CaSnGeO5 (#14) by ML-DFT-HSE06 => atomic volume 13 Å3/atom
Sc6Ga2SiGeO10 (I-42m) by ML-DFT-r2SCAN => atomic volume 13 Å3/atom
CuSnSiTe3 (#14) by ML-DFT-r2SCAN => atomic volume 30 Å3/atom
InSi (#194) by ML-DFT-r2SCAN => atomic volume 24 Å3/atom
Hf4Nb5Ag4 (#6) by ML-DFT-r2SCAN => atomic volume 19 Å3/atom
Cr2NiPd9 (P4/mmm) by ML-DFT-r2SCAN => atomic volume 15 Å3/atom
Mg2F7 (#74) by ML-r²SCAN+U => atomic volume 14 Å3/atom
HfZrFe2Ir2Al2 (#115) by ML-DFT-r2SCAN => atomic volume 15 Å3/atom
ThIrH (#187) by ML-DFT-r2SCAN => atomic volume 17 Å3/atom
CaMg2Cd3Si6P12 (#82) by ML-DFT-r2SCAN => atomic volume 22 Å3/atom
Zr7Pd2Ga2 (#12) by ML-DFT-r2SCAN => atomic volume 20 Å3/atom
Rb2PdTe2 (#71) by ML-r²SCAN+rVV10 => atomic volume 34 Å3/atom